Estimates, from a fitted model

Each compound, then its ML-estimated formation enthalpy per atom [eV/atom]
Dy₂SiO₅ = -3.7
VGe = -0.34
Rh₃Bi₂ = -0.15
Ag₂Zr₆Ga₃Ca = -0.40
Ca2O8Te3 = -2.0
PrSbO₄ = -2.6
Ni₅Zr₆ = -0.46
EuS₂ = -1.8
AuCu₃Se₂ = -0.16
RhNaF₄ [Pnma, no. 62] = -2.2
CdK₂Cl₄ = -1.9
NbSbIr = -0.44
H₄Na₂Pd = -0.29
Sb₂O = -0.70
SrSi₃ = -0.29
Cr₂GeO₄ = -2.1